Predictions of a model fitted to DFT for real and hypothetical materials (not calculations)

ML-r2SCAN+rVV10 gives Hf4SrTe8 (C2/m) a bulk modulus B of 30.3 GPa.
ML-PBEsol gives Y2Si3Ru2Rh3Pb (I-4m2) a bulk modulus B of 152 GPa.